# Surrogate-model predictions for real and hypothetical materials

With ML-r2SCAN+rVV10 with HSE06 band edges, we obtain for the LaMg$_{2}$(100) (Fd$\bar{3}$m)/ZnTe(100) (F$\bar{4}$3m) contact (remark: this method failed a lab check) a Φ$_{Bn}$ of 0.98 eV.
With ML-r2SCAN with HSE06 band edges, we obtain for calcium incorporated on the gallium sublattice (Ca$_{\mathrm{Ga}}$) in AlGaAg$_{2}$S$_{4}$ [I$\bar{4}$] (remark: further charges may be stable) an acceptor ionization energy (0/-) of 0.52 eV.